Estimates for ideal, clean interfaces

Fm-3m Xe(100) on I4/mmm BaO2(001)
functional: surrogate r2SCAN+rVV10
work of separation: 0.2 J/m²

Pm-3m TmAu (110) on a Cmmm BiTi8O7 (010) substrate
functional: surrogate r2SCAN+rVV10
work of separation: 2 J/m²

Fm-3m Au (111) on an I-42d AgGaTe2 (110) substrate
functional: surrogate r2SCAN+rVV10
remark: this method failed a lab check: work of separation
work of separation: 1 J/m²

P21/m ZrTe3 (10-1) on a P-6m2 ZrTe (10-10) substrate
functional: surrogate r2SCAN+rVV10
work of separation: 0.5 J/m²

Pnma Pt3Ge2(001) on P21/c Ba2Bi2O5(100)
functional: surrogate r2SCAN+rVV10
remark: this method failed a lab check: work of separation
work of separation: 0.9 J/m²

Pm-3m Ti3AlN (110) on an I41md TaP (001) substrate
functional: surrogate r2SCAN+rVV10
work of separation: 5 J/m²

C2/m TaSb2 (20-1) on a Fd-3m Ge (100) substrate
functional: surrogate r2SCAN+rVV10
remark: this method failed a lab check: work of separation
work of separation: 1.2 J/m²

Cmcm ZrSi2 (021) on a Pnma Sr2Sn (001) substrate
functional: surrogate r2SCAN+rVV10
remark: this method failed a lab check: work of separation
work of separation: 1.5 J/m²

Pm-3m YZn (111) on a Fm-3m Co (100) substrate
functional: surrogate r2SCAN+rVV10
work of separation: 3.4 J/m²

P63/mmc Cd(10-10) on R-3c Al2O3(01-12)
functional: surrogate r2SCAN+rVV10
remark: this method failed a lab check: work of separation
work of separation: 0.6 J/m²

I41/amd Mo2N(001) on Fd-3m ZnGa2O4(100)
functional: surrogate r2SCAN+rVV10
remark: this method failed a lab check: work of separation
work of separation: 2.5 J/m²

Pnma YCuS2 (001) on a R-3m Sr2NBr (0001) substrate
functional: surrogate r2SCAN+rVV10
work of separation: 0.9 J/m²

Fm-3m Pt (100) on a Fm-3m K2Te (110) substrate
functional: surrogate r2SCAN+rVV10
remark: this method failed a lab check: work of separation
work of separation: 1.5 J/m²

P63/mmc Ti3AlC2 (0001) on a P63/mmc La (0001) substrate
functional: surrogate r2SCAN+rVV10
work of separation: 2.6 J/m²

I4/m Nb4N5(100) on P-3m1 Ta2C(0001)
functional: surrogate r2SCAN+rVV10
work of separation: 3.9 J/m²

I4/mmm TiGa3 (001) on a Pm-3m PrCd (100) substrate
functional: surrogate r2SCAN+rVV10
work of separation: 2.8 J/m²